Approximate values from a learned model for possibly hypothetical materials (not calculations)

- LiNiIn2 [R-3m]: ML-r2SCAN meta-GGA compression modulus 73 GPa
- In2Ga3O7 [No. 166]: ML-r2SCAN+U compression modulus 155 GPa
- K2Te5 [No. 12]: ML-r2SCAN+rVV10 compression modulus 19 GPa
- Ti4MoRe5 [No. 123]: ML-r2SCAN meta-GGA compression modulus 261 GPa
- TlCr5Se8 [No. 12]: ML-r2SCAN meta-GGA compression modulus 53 GPa
- CuC6In2H16Br4 [No. 2]: ML-r2SCAN+rVV10 compression modulus 11 GPa
- CoAu2Zn8 [Immm]: ML-r2SCAN meta-GGA compression modulus 109 GPa
- ordered Li0.5Cs1.5Sb [No. 129]: ML-r2SCAN meta-GGA compression modulus 13 GPa
- Yb6Eu4Ru10O35 [No. 227]: ML-r2SCAN meta-GGA compression modulus 192 GPa
- Sc2Cr3Ag2Ir9 [No. 38]: ML-r2SCAN meta-GGA compression modulus 216 GPa
- ordered FeTe1.5S1.5 [No. 6]: ML-r2SCAN+rVV10 compression modulus 35 GPa
- TbNiAl4 [No. 63]: ML-r2SCAN meta-GGA compression modulus 101 GPa